{"compound": "K2TlF3", "space_group": "C2/m, no. 12", "method": "ML-r2SCAN + spin-orbit coupling", "Eg (r2SCAN+SOC) [eV]": 4.12}
{"compound": "AgBSe2", "space_group": "P-1, no. 2", "method": "ML-r2SCAN + spin-orbit coupling", "Eg (r2SCAN+SOC) [eV]": 1.23}
{"compound": "NaYIn4S8", "space_group": "R3m", "method": "ML-r2SCAN + spin-orbit coupling", "Eg (r2SCAN+SOC) [eV]": 1.03}
{"compound": "RbPbVS4", "space_group": "P42bc, no. 106", "method": "ML-r2SCAN + spin-orbit coupling", "Eg (r2SCAN+SOC) [eV]": 1.62}